Q: What does ML-hybrid DFT (HSE06) give for the (001) surface of Cu2InGaTe4 (I-42m) (from the bulk band edges)?
A: The ionization energy is 4.88 eV.

Q: What does ML-hybrid DFT (HSE06) give for KFeSe2 (C2/c)?
A: The electronic permittivity is 5.30.

Q: What does ML-RPBE give for Zr2CoSi3(111) (Fmmm)?
A: The adsorption energy of N by RPBE is -0.90 eV.

Q: What does ML-DFT (r2SCAN) give for V3Rh5 (Cmmm)?
A: The plasma frequency is 3.65 eV.